Values estimated by a neural network

MgPt3Pd2 (space group P4/mmm) | ML-DFT-r2SCAN | mean interband ε2 from 800 to 2500 nm: 53.3
Rh5PdPt6 (space group Immm) | ML-DFT-r2SCAN | mean interband ε2 from 800 to 2500 nm: 73.1